Properties predicted by machine learning for real and hypothetical materials (not simulated directly).

We ran ML-r²SCAN on triclinic Ag₂RhAuSe₂S₂ (P1) (for T = 300 K) and found that its lattice contribution to the thermal conductivity with 100 nm grains is 1.14 W/mK. We ran ML-r²SCAN on monoclinic Ca₃(SO₄)(TeO₃)₂ (P2₁) (for T = 300 K) and found that its lattice contribution to the thermal conductivity with 100 nm grains is 0.76 W/mK. We ran ML-r²SCAN on rhombohedral rhodium gold fluoride (RhAuF₆) (R3̄) (for T = 300 K) and found that its lattice contribution to the thermal conductivity with 100 nm grains is 4.5 W/mK. We ran ML-r²SCAN on rhombohedral calcium palladium iodide (CaPdI₆) (R3̄) (for T = 300 K) and found that its lattice contribution to the thermal conductivity with 100 nm grains is 0.56 W/mK. When trigonal strontium calcium silver nitride (SrCa₂Ag₃N₃) (P3̄1m) (for T = 300 K) is calculated with ML-r²SCAN+rVV10, the lattice contribution to the thermal conductivity with 100 nm grains is 2.18 W/mK. We ran ML-r²SCAN on monoclinic CuTa₂(P₂O₇)₃ (P2₁/c) (for T = 300 K) and found that its lattice contribution to the thermal conductivity with 100 nm grains is 1.10 W/mK. We ran ML-r²SCAN on triclinic copper cadmium indium sulfide (CuCd₃InS₅) (P1) (for T = 300 K) and found that its lattice contribution to the thermal conductivity with 100 nm grains is 2.41 W/mK. We ran ML-r²SCAN on B10Te3C5S2 (I-42d) (at 300 K) and found that its lattice contribution to the thermal conductivity with 100 nm grains is 25.9 W/mK.